Estimates from a network trained on simulations for real and hypothetical materials (not simulated directly)

barium copper lutetium fluoride Ba<sub>2</sub>Cu<sub>2</sub>LuF<sub>12</sub> (P-1, No. 2) by ML-r2SCAN → E(VB) − E(VB−1) in the spin channel of the valence-band maximum 0.65 eV
C<sub>28</sub>H<sub>24</sub>MnN<sub>18</sub> (P-1, No. 2) by ML-r2SCAN+rVV10 → E(VB) − E(VB−1) in the spin channel of the valence-band maximum 0.24 eV
barium holmium nickel oxide Ba<sub>5</sub>Ho<sub>8</sub>Ni<sub>4</sub>O<sub>21</sub> (I4/m, No. 87) by ML-r2SCAN+U → E(VB) − E(VB−1) in the spin channel of the valence-band maximum 0.03 eV
Na2Al2H2IrI8F6 (C2/m, monoclinic) by ML-r2SCAN → E(VB) − E(VB−1) in the spin channel of the valence-band maximum 0.09 eV
tin magnesium manganese fluoride Sn<sub>2</sub>Mg<sub>2</sub>MnF<sub>10</sub> (C2/m, No. 12) by ML-r2SCAN+U → E(VB) − E(VB−1) in the spin channel of the valence-band maximum 0.16 eV
cesium copper indium chloride CsCuInCl<sub>6</sub> (C2, No. 5) by ML-r2SCAN+rVV10 → E(VB) − E(VB−1) in the spin channel of the valence-band maximum 0.33 eV
ZnMn<sub>3</sub>TeO<sub>10</sub> (P4<sub>2</sub>nm, No. 102) by ML-r2SCAN+U → E(VB) − E(VB−1) in the spin channel of the valence-band maximum 0.07 eV
Ba<sub>5</sub>NaFeRhO<sub>11</sub> (C2/c, No. 15) by ML-r2SCAN → E(VB) − E(VB−1) in the spin channel of the valence-band maximum 0.00 eV
Mn<sub>2</sub>VAsO<sub>6</sub> (P2<sub>1</sub>/c, No. 14) by ML-r2SCAN+U → E(VB) − E(VB−1) in the spin channel of the valence-band maximum 0.00 eV
MgNi<sub>3</sub>(P<sub>2</sub>O<sub>7</sub>)<sub>2</sub> (P2<sub>1</sub>/c, No. 14) by ML-r2SCAN+U → E(VB) − E(VB−1) in the spin channel of the valence-band maximum 0.00 eV
CoO<sub>2</sub> (cobalt(IV) oxide) (I-42d, No. 122) by ML-r2SCAN+U → E(VB) − E(VB−1) in the spin channel of the valence-band maximum 0.08 eV
Gd3ZnInS7 (P63) by ML-r2SCAN → E(VB) − E(VB−1) in the spin channel of the valence-band maximum 0.01 eV